formula, symmetry, method, result
Hf14Cr3Ni7P9, P4/mcc, ML-r²SCAN, B0 176 GPa
La4NiTe3, "Cmmm, orthorhombic", ML-r2SCAN+rVV10, predicted band-gap energy 0.00 eV